Formula  Space group  System  Theory  Remark  Result
Ag4ZnP12  P21/c  -  ML-r²SCAN  -  ΔE_f -0.06 eV/atom
barium silver indium silicide (BaAg2InSi)  Imm2, orthorhombic  -  ML-r²SCAN  -  shear modulus μ 25.9 GPa
Cu2ZnGeTe2Se2  P1, triclinic  neutral Se vacancy, Se-rich  ML-r²SCAN  -  E_form 2.28 eV
CrGeON  P4/nmm, tetragonal  -  ML-r2SCAN+rVV10  -  bulk modulus K 74 GPa
Li2CaMgHgP3  P-1, triclinic  -  ML-r²SCAN  -  isotopically pure average lattice thermal conductivity at room temperature (r2SCAN, BTE) 1.82 W/m·K
rubidium silver vanadium sulfide (Rb2AgVS4)  Fddd, orthorhombic  vanadium-on-Ag antisite defect  ML-r2SCAN+rVV10 with HSE06 band edges  further charges may be stable  transition level ε(+/0) measured from the VBM 1.18 eV
intermetallic ScRhPtGa  I-4m2, tetragonal  -  ML-r²SCAN  -  estimated band gap E_g 0.00 eV
amorphous Al73Ge17Ca10 oxide  -  -  ML-r2SCAN+rVV10  a learned potential made the glass  elastic modulus 129 GPa
barium iron sulfide (Ba3Fe2S6)  C2/c, monoclinic  S vacancy  ML-HSE06  further charges may be stable  transition level ε(0/-) measured from the VBM 2.17 eV
junction between Al0.875In0.125As and Ge0.53125Si0.46875 (substrate: Si(001))  -  -  ML-HSE06 + SOC  this method failed a lab check  conduction band offset of Si0.46875Ge0.53125 with respect to In0.125Al0.875As 0.05 eV
CuS2(100) contact on Cu3VSe4(110), fit 2  -  -  ML-r2SCAN+rVV10 with HSE06 band edges  this method failed a lab check  φ_Bn 1.38 eV
HfMn4NbCoOs9  Cmce, orthorhombic  (100) surface  ML-RPBE  -  RPBE adsorption energy of N -1.23 eV
TaIrTe4(001) with a Cr3Si(111) overlayer  -  -  ML-r2SCAN+rVV10  this method failed a lab check  work of separation 1.79 J m-2
C4O2N10  P212121, orthorhombic  -  ML-r2SCAN+rVV10  without LO-TO splitting  highest optical phonon frequency at Γ 2243 cm^-1
MgSc(CN2)N  R3m, rhombohedral  (0001) surface  ML-r²SCAN  -  IP 4.88 eV
lanthanum molybdenum sulfide (La3MoS6)  P21/c, monoclinic  -  ML-r2SCAN and r2SCAN+rVV10  -  low-frequency dielectric constant 20.6
a-La0.6Lu0.4S1.5–GaN interface  -  -  ML-r2SCAN with hybrid band edges  a learned potential made the glass; this method failed a lab check  conduction-band offset ΔE_c (barrier for electrons) 1.00 eV
Hf3SiO8  P1, triclinic  Si vacancy  ML-HSE06  further charges may be stable  transition level ε(+/0) measured from the VBM 1.43 eV
Au2BAlS4  I-4, tetragonal  S vacancy, in the growth that favours it most  ML-r2SCAN with HSE06 band edges  further charges may be stable  E_form (E_F at midgap) 1.71 eV
Cs2AlMoF6  Fm-3m  (111) surface  ML-r2SCAN+U  -  IP 3.99 eV
CaAg2GeS4  I222, orthorhombic  Ag vacancy  ML-HSE06  further charges may be stable  transition level ε(0/-) measured from the VBM 0.02 eV
GeO2C  Pm, monoclinic  -  ML-r2SCAN+rVV10  -  effective mass of electrons 1.13 m0
rhombohedral GeTe(11-20) deposited on Ba3Nb2O8(0001)  -  -  ML-r2SCAN+rVV10 with HSE06 band edges  -  valence band offset of GeTe with respect to Ba3Nb2O8 1.34 eV
ErS on Ge(110)  -  -  ML-r2SCAN with HSE06 band edges  this method failed a lab check; 4f levels left out  φ_Bn 0.77 eV